Formula, Method, Remark, Estimated Tauc gap [eV]
melt-quenched amorphous As–Te (54 at.% As and 46 at.% Te), ML-r2SCAN with HSE06's shift, a learned potential made the glass; this method failed a lab check, 0.68
"melt-quenched amorphous Si-Mg-B-O-N (cation ratio Si:Mg:B = 62:24:14, N/(N+O) = 0.44)", ML-r2SCAN with HSE06's shift, a learned potential made the glass; this method failed a lab check, 5.20
"melt-quenched amorphous Si-La-Al-O-N (cation ratio Si:La:Al = 64:30:6, N/(N+O) = 0.35)", ML-r2SCAN with HSE06's shift, a learned potential made the glass; this method failed a lab check, 4.73
amorphous Zr46Al32Si22 oxynitride with 28% N, ML-r2SCAN with HSE06's shift, a learned potential made the glass; this method failed a lab check, 3.89
melt-quenched amorphous NbAlHfLaOx (Nb:Al:Hf:La = 33:27:22:18), ML-r2SCAN with HSE06's shift, a learned potential made the glass; this method failed a lab check, 4.52
"melt-quenched amorphous Si-Y-O-N (cation ratio Si:Y = 69:31, N/(N+O) = 0.51)", ML-r2SCAN with HSE06's shift, a learned potential made the glass; this method failed a lab check, 4.55
melt-quenched amorphous silicon strontium oxide (Sr/(Si+Sr) = 0.06), ML-r2SCAN with HSE06's shift, a learned potential made the glass; this method failed a lab check, 7.28
amorphous B56Y28Ti16 oxynitride with 50% N, ML-r2SCAN with HSE06's shift, a learned potential made the glass; this method failed a lab check, 3.42
amorphous Hf60Sr24Fe10Al6 oxide, ML-r2SCAN with HSE06's shift, a learned potential made the glass; this method failed a lab check, 4.76
amorphous B46Te54, ML-r2SCAN with HSE06's shift, a learned potential made the glass; this method failed a lab check, 1.34
amorphous P74Si26 oxide, ML-r2SCAN with HSE06's shift, a learned potential made the glass; this method failed a lab check, 7.46
"melt-quenched amorphous In–Ge–S (29 at.% In, 16 at.% Ge and 55 at.% S)", ML-r2SCAN with HSE06's shift, a learned potential made the glass; this method failed a lab check, 1.29